Estimates, from a fitted model

# ML-estimated elastic constant C12 [GPa]; ML-estimated room-temperature thermal conductivity [W/(m K)]; ML-estimated melting point [kelvin]
Pr3Fe29Si4B10 | 100 9 1700
AlFeNb | 90 9 1800
Na3YPt6 | 90 26 1600
Ce0.42Ho0.58 [R-3m, No. 166] | 21 8.0 1200